| compound | symmetry | theory | ħω_p [eV] |
|---|---|---|---|
| orthorhombic tantalum titanium manganese oxide TaTi$_2$Mn$_2$O$_2$ | Ibam, orthorhombic | ML-r²SCAN | 2.4 |